At the ML-r2SCAN meta-GGA level, the (110) surface of MgSiAs2 (I-42d) (from the bulk band edges) shows a VBM depth below vacuum of 5.28 eV.
At the ML-HSE06 with spin–orbit coupling level, the interface of Zn₀.₂₅Mg₀.₇₅S with GaAs₀.₆₈₇₅P₀.₃₁₂₅, strained to InP (001) (remark: this method failed a lab check) shows a conduction-band edge of GaAs₀.₆₈₇₅P₀.₃₁₂₅ above that of Zn₀.₂₅Mg₀.₇₅S of -0.57 eV.
According to ML-HSE06 hybrid DFT, cubic MgLu₂O₄ (Fd3̄m, no. 227) has a static ε_r of 12.5.
According to ML-r2SCAN+rVV10, amorphous tungsten strontium yttrium oxide (Sr/(W+Sr+Y) = 0.18, Y/(W+Sr+Y) = 0.11) (remark: a learned potential made the glass) has a ρ of 5.61 g/cm³.